# Properties predicted by machine learning for materials that may not exist (not first-principles results)

ML-DD-RSH-CAM predicts that a vacant phosphorus site (Va_P) in MgSiNP (space group Cc) (remark: further charges may be stable) has a (+/0) donor level above the valence band of 1.90 eV.
ML-RPBE gives the (112) surface of CaHf9Ti6SiRh10 (space group Immm) a CH3 adsorption energy (RPBE) of 0.00 eV.